Surrogate-model predictions

ML-r2SCAN+rVV10 gives I4/mcm Ta2B(101) on P63/mmc Ti2InN(10-10) a work of separation of 2.56 J/m².
ML-r2SCAN+rVV10 gives Im-3m W(110) on Fm-3m Tl2PtCl6(110) (remark: this method failed a lab check: work of separation) a work of separation of 1.07 J/m².
ML-r2SCAN+rVV10 gives NbO(110) on a Ba₂ZnN₂(110) substrate (remark: this method failed a lab check: work of separation) a work of separation of 1.66 J/m².
ML-r2SCAN+rVV10 predicts that PdHg(110) on a NbGe₂(0001) substrate has a work of separation of 2.37 J/m².